Neural-network predictions for known or invented materials

[ML-DFT-HSE06] Zr2SrO5 (100) (space group Cmmm, no. 65), from the bulk band edges: VBM depth below vacuum = 6.01 eV
[ML-DFT-r2SCAN] Y2O3 (100) (space group Pbcn, no. 60), from the bulk band edges: VBM depth below vacuum = 4.98 eV
[ML-DFT-HSE06] Li2MgSiTe4 (space group Pc), (010) surface, from the bulk band edges: VBM depth below vacuum = 6.00 eV
[ML-DFT-HSE06] Sr4Hf4O11 (space group Pm), (010) surface, from the bulk band edges: VBM depth below vacuum = 2.95 eV
[ML-r2SCAN+rVV10] NaN3H8 (110) (space group C222_1, no. 20), from the bulk band edges: VBM depth below vacuum = 4.22 eV
[ML-DFT-HSE06] Bi2S3 (20-1) (space group C2/m, no. 12), from the bulk band edges: VBM depth below vacuum = 6.23 eV
[ML-DFT-HSE06] Na3Sr3GaP4 (space group P63mc), (10-12) surface, from the bulk band edges: VBM depth below vacuum = 2.74 eV
[ML-DFT-HSE06] PuNp2S6 (001) (space group Immm, no. 71), from the bulk band edges: VBM depth below vacuum = 6.39 eV
[ML-r2SCAN+U] Ni2BeO3 (101) (space group Immm, no. 71), from the bulk band edges: VBM depth below vacuum = 5.27 eV
[ML-DFT-r2SCAN] Li2RuNbO6 (space group R3), (01-12) surface, from the bulk band edges: VBM depth below vacuum = 6.22 eV
[ML-r2SCAN+U] IrMo4Fe4V3O27 (011) (space group Pna2_1, no. 33), from the bulk band edges: VBM depth below vacuum = 7.44 eV
[ML-DFT-r2SCAN] Ca2Si2P2PbO13 (110) (space group Cmcm, no. 63), from the bulk band edges: VBM depth below vacuum = 7.38 eV
[ML-DFT-HSE06] NaBiCu2F8 (space group I422), (001) surface, from the bulk band edges: VBM depth below vacuum = 8.70 eV
[ML-DFT-HSE06] NbSn2AlO6 (13-41) (space group R3, no. 146), from the bulk band edges: VBM depth below vacuum = 5.79 eV
[ML-DFT-r2SCAN] BeLiBO3 (112) (space group P-1, no. 2), from the bulk band edges: VBM depth below vacuum = 7.30 eV
[ML-DFT-HSE06] GaYCdSe4 (101) (space group I-4, no. 82), from the bulk band edges: VBM depth below vacuum = 6.30 eV
[ML-r2SCAN+rVV10] Ca2La2O2Se3 (space group C2/m), (20-1) surface, from the bulk band edges: VBM depth below vacuum = 5.11 eV
[ML-DFT-HSE06] LiBaPO4 (space group P63), (10-10) surface, from the bulk band edges: VBM depth below vacuum = 6.63 eV
[ML-DFT-r2SCAN] YPO4 (110) (space group I4_1/amd, no. 141), from the bulk band edges: VBM depth below vacuum = 8.18 eV
[ML-DFT-r2SCAN] WY2O6 (103) (space group I-42m, no. 121), from the bulk band edges: VBM depth below vacuum = 7.29 eV
[ML-DFT-HSE06] KFrH2 (10-14) (space group R-3m, no. 166), from the bulk band edges: VBM depth below vacuum = 3.83 eV
[ML-DFT-HSE06] PtCd9Cr3BaO21 (110) (space group C2/c, no. 15), from the bulk band edges: VBM depth below vacuum = 6.47 eV
[ML-DFT-HSE06] C11H17NO3S (103) (space group P-1, no. 2), from the bulk band edges: VBM depth below vacuum = 6.38 eV
[ML-DFT-r2SCAN] CuAcS2 (100) (space group P2_1/c, no. 14), from the bulk band edges: VBM depth below vacuum = 4.91 eV